Estimates, from a fitted model

compound | ML-estimated elastic constant C33 [GPa]
Mn5GeO10: 254
KP3: 29.4
Nb2Te: 149
Nb0.15Ta0.85BO4: 592
B0.95As0.05N: 275
Ge3W5: 393
PN: 126
Cd5P3O12F: 170